Predictions of a model fitted to DFT for known or invented materials (not first-principles results).

Hf2Ga3 on InP(001) by ML-r²SCAN with HSE06 band edges (remark: this method failed a lab check) → electron barrier height 0.36 eV
a-W47Si31H22 (ρ = 3.299 g/cm³) by ML-r²SCAN+rVV10 (remark: a learned potential made the glass) → modulus of elasticity in tension 368 GPa
Ti3Au gate on a-ZrO2, with 4.5 O/nm² at the interface by ML-DFT (r2SCAN) (remark: a learned potential made the glass; this method failed a lab check) → gate electrode EWF 3.70 eV
Ga2SnTe4 (space group Cccm) by ML-hybrid DFT (HSE06) → estimated electronic band gap 0.92 eV
CsNa9NbP15 (space group P-1) by ML-r²SCAN+rVV10 → modulus of elasticity in shear 13.9 GPa
Th (100)/Zr3GeO8 (001) contact by ML-r²SCAN+rVV10 with HSE06 band edges (remark: this method failed a lab check) → electron barrier height 1.14 eV
a-Si0.94Zr0.06O1.24N0.51 by ML-DFT (r2SCAN) (remark: a learned potential made the glass) → formation energy per atom -2.30 eV/atom
largely disordered Hf3Ru on amorphous HfO2 with 4.5 O/nm² between them by ML-DFT (r2SCAN) (remark: a learned potential made the glass; this method failed a lab check) → gate electrode EWF 3.58 eV